Surrogate-model predictions

ML-estimated HSE06 gives Fe on Zn's site next to K on Zn's site in zinc-blende ZnS a binding energy evaluated at the conduction band's bottom of 0.04 eV.

surrogate HSE06 predicts that a nearest-neighbor pair of nitrogen on the germanium site and a fluorine atom occupying a germanium site in diamond-cubic Ge has a complex binding energy with E_F at mid-gap of 2.64 eV.

surrogate HSE06 predicts that Na at an interstitial site in the first coordination shell of a single Al atom replacing Zn in crystalline InGaZnO4, with Ga and Zn ordered in rows has a binding energy (attraction positive) for Al_Zn(+1) + Na_i(+1) → Al_Zn–Na_i(+2) of -0.39 eV.

ML-estimated HSE06 gives the Mn_Sn-Te_O pair in rutile SnO2 a complex binding energy, Mn_Sn(0) + Te_O(0) → Mn_Sn–Te_O(0) of 0.64 eV.

estimated HSE06 predicts that one C atom in place of a host O atom with one Ga atom in place of a host Al atom as its nearest neighbour in θ-Al2O3 [C2/m] has a complex binding energy with E_F at the valence band's top of 0.14 eV.

ML-estimated HSE06 predicts that Li occupying one La site with one Co atom in an interstitial position as its nearest neighbour in hexagonal La2O3 has a binding energy of the neutral pair of 5.53 eV.

estimated HSE06 predicts that the nearest-neighbour pair of one Ba atom in place of a host Zr atom and Cr at an interstitial site in monoclinic ZrO2 has a binding energy when E_F lies at mid-gap of 1.3 eV.

ML-estimated HSE06 predicts that gallium in place of one silicon atom beside a B_Si substitution in beta-Si3N4 [P63/m] has a binding energy of the pair in charge state 0 of 0.66 eV.

surrogate HSE06 predicts that the nearest-neighbour pair of the O vacancy and Ca occupying one Zr site in HfZrO4 [Pc] (an ordered alloy) has a binding energy (positive if they attract) (Ca_Zr(-2) + v_O(0) → Ca_Zr–v_O(-2)) of 0.09 eV.

estimated HSE06 predicts that a complex of Be occupying one B site and the Mo_B substitutional defect at nearest-neighbour separation in cubic BN has a binding energy (positive if they attract) (between neutral defects) of 4.77 eV.

surrogate HSE06 predicts that the Cd_Ga-P_Ga complex in wurtzite GaN [P63mc] has a neutral binding energy of 3.54 eV.

ML-estimated HSE06 predicts that P at a S site beside Ca at a Mo site in 2H-MoS2 [P63/mmc] has a pair binding energy at total charge -2 of -0.03 eV.

ML-predicted HSE06 predicts that Sc substituting for Si next to substitutional Te on the Si sublattice in 4H-SiC has a complex binding energy with E_F at the valence band's top of 0.43 eV.

ML-predicted HSE06 gives a Ni atom at an interstitial site next to an extra, interstitial Si atom in diamond cubic Si [Fd-3m] a binding energy in the neutral charge state of 0.79 eV.

estimated HSE06 predicts that a nitrogen atom at an interstitial site beside yttrium at a hafnium site in ferroelectric orthorhombic HfO2 has a charge-conserving binding energy for Y_Hf(-1) + N_i(+2) → Y_Hf–N_i(+1) of 0.55 eV.

ML-estimated HSE06 predicts that interstitial Ni directly beside substitutional O on the C site in diamond (C) has a pair binding energy for a Fermi level at mid-gap of 2.72 eV.

ML-estimated HSE06 gives the nearest-neighbour configuration of a single O atom replacing Se and the La_W substitutional defect in 2H-WSe2 [P63/mmc] a complex binding energy for total charge 0 of 1.01 eV.

estimated HSE06 predicts that a nearest-neighbor pair of Sc in place of one Al atom and Fe substituting for Al in wurtzite AlN has a binding energy (positive if they attract) (between neutral defects) of 0.05 eV.

ML-predicted HSE06 predicts that the Ag_Al-Te_As pair in zinc-blende AlAs has a stabilization energy of the pair in Ag_Al(-1) + Te_As(+1) → Ag_Al–Te_As(0) of 0.69 eV.

surrogate HSE06 predicts that the Be_Zn-Ge_Zn complex in wurtzite ZnO has a complex binding energy with E_F at the conduction band's bottom of 0.15 eV.

surrogate HSE06 predicts that a nearest-neighbor pair of a S atom occupying an O site and Fe substituting for In in bixbyite In2O3 has an energy lowering upon pairing, Fe_In(+1) + S_O(+4) → Fe_In–S_O(+5) of 1.69 eV.

ML-predicted HSE06 predicts that Sr at a site normally held by Ge next to Sb substituting for Ge in tetragonal GeO2 has a charge-neutral pair binding energy of 3.18 eV.

ML-HSE06 gives one P atom in place of a host Zn atom adjacent to the C-on-Te substitution in sphalerite ZnTe a binding energy (positive if they attract) (Fermi level at the valence band's top) of 0.9 eV.

estimated HSE06 gives Sr replacing a Si atom paired with a F interstitial in α-quartz SiO2 a complex binding energy with E_F at mid-gap of -0.12 eV.

ML-estimated HSE06 gives Ta on Ca's site next to interstitial O in CaF2 [Fm-3m] a complex binding energy, Ta_Ca(-1) + O_i(-2) → Ta_Ca–O_i(-3) of -0.2 eV.

surrogate HSE06 predicts that the Li_Ga-P_O pair in beta-Ga2O3 [C2/m] has a binding energy associated with Li_Ga(0) + P_O(+3) → Li_Ga–P_O(+3) of 5.9 eV.